Surrogate-model predictions

Compound  Space group  System  Method  Pairing energy ((Pd$_{\mathrm{Si}}$–Cu$_{\mathrm{i}}$)$^{•}$ formed from Pd$_{\mathrm{Si}}^{×}$ + Cu$_{\mathrm{i}}^{•}$, energy cost of separating the pair) [eV]
diamond cubic Si  Fd-3m  Pd on Si's site next to interstitial Cu  estimated HSE06  0.5